Machine-learning estimates, not calculations

monoclinic hafnia, Se–Ba complex (Se_O–Ba_Hf) | surrogate hybrid DFT (HSE06) | association energy (neutral defects, energy cost of separating the pair) 2.68 eV
alpha-quartz SiO2 (P3221), I on O's site next to Mg on Si's site | ML-hybrid DFT (HSE06) | association energy (I_O^{+1} + Mg_Si^{0} → (I_O–Mg_Si)^{+1}, energy cost of separating the pair) 4.54 eV
3C-silicon carbide, H–S complex (H_i–S_Si) | surrogate hybrid DFT (HSE06) (remark: shallow levels aren't counted) | E(+1/0) - E_VBM 2.19 eV
monoclinic ZrO2 (P21/c), Na on Zr's site next to S on O's site | surrogate hybrid DFT (HSE06) | association energy (Na_Zr^{-3} + S_O^{0} → (Na_Zr–S_O)^{-3}, energy cost of separating the pair) 0.67 eV
θ-aluminum oxide (No. 12), Y–As complex (Y_Al–As_O) | ML-estimated hybrid DFT (HSE06) (remark: shallow levels aren't counted) | E(+1/0) - E_VBM 2.6 eV